KHg2AlS4 in I222; ML-HSE06 hybrid DFT; estimated VBM–CBM gap 2.60 eV
trigonal Rb<sub>2</sub>Sn<sub>2</sub>Ge<sub>2</sub>O<sub>7</sub> in P-3m1, no. 164; ML-HSE06 hybrid DFT; estimated VBM–CBM gap 3.63 eV